Estimates, from a fitted model

For each compound: ML-estimated elastic constant C11 [GPa]; ML-estimated T_m [K]
Eu0.56La0.44Pd3, 175, 1712
NbSb (No. 109), 229, 1965
Rb3AuF6 (I4/mmm), 46.0, 849
Mn0.196Co0.784Mg0.01Ca0.01CO3, 233, 1209
LiNbS3, 73, 1133
LaCuAg, 89, 1026
Hf2Sb, 172, 2284
Nb2.7Pt1.3, 351, 2156
Fe2Co3Si3O12, 282, 1598
S0.95Se0.05, 15.4, 359
NdNiAl, 115, 1306
Ca3MnNb2O9, 231, 1902
CsScI3Br, 27.1, 883
Cr0.4Mo0.6N2, 276, 1568
ordered Al0.5Ga0.5Sb, 89, 1034
SmErNi7, 194, 1559
Ce4Bi2PdN4, 152, 1723
InB2N3, 379, 1617
Sc2Sn, 136, 2118
AuCl5Na2, 22.1, 553
Rh0.05K0.95 (No. 229), 5.1, 372
V2Sn2O9, 167, 1452
IrSi2, 236, 1769
Ga0.2182Fe0.8728Al1.908O4, 275, 1991